Q: What does ML-PBEsol give for Sr5PtCa9 (space group Cm, #8)?
A: The phonon-limited resistivity at 300 K is 35.1 μΩ cm.

Task: estimate the ML-PBEsol with spin–orbit coupling result for FePt3Ga (space group C2/c, #15).
Answer: phonon-limited resistivity at 300 K 21.9 μΩ cm

Q: What does ML-PBEsol with spin–orbit coupling give for Lu2CoGa3 (space group P63/mmc)?
A: The phonon-limited resistivity at 300 K is 54 μΩ cm.

Q: What does ML-r2SCAN give for TiCoP (space group Pnma, #62)?
A: The phonon-limited resistivity at 300 K is 60 μΩ cm.

Q: What does ML-PBEsol give for discandium carbide (space group P-31m, #162)?
A: The phonon-limited resistivity at 300 K is 54 μΩ cm.

Task: estimate the ML-r2SCAN result for GaLiP2 (space group P-31c, #163).
Answer: phonon-limited resistivity at 300 K 49 μΩ cm

Task: estimate the ML-PBEsol result for FeCo5Ga4 (space group P4/mmm, #123).
Answer: phonon-limited resistivity at 300 K 12.1 μΩ cm

Task: estimate the ML-r2SCAN result for Ca2PdZn3 (space group R-3m).
Answer: phonon-limited resistivity at 300 K 15.1 μΩ cm

Task: estimate the ML-PBEsol with spin–orbit coupling result for dizirconium silicide (space group I4/mmm, #139).
Answer: phonon-limited resistivity at 300 K 28.1 μΩ cm

Task: estimate the ML-r2SCAN result for Cr4C3N (space group Fmm2).
Answer: phonon-limited resistivity at 300 K 9.7 μΩ cm

Q: What does ML-r2SCAN give for Ca3FeTi9Ga5 (space group P-62m, #189)?
A: The phonon-limited resistivity at 300 K is 128 μΩ cm.

Task: estimate the ML-r2SCAN result for Y6Zr3Sc7TaRh3 (space group R-3m, #166).
Answer: phonon-limited resistivity at 300 K 181 μΩ cm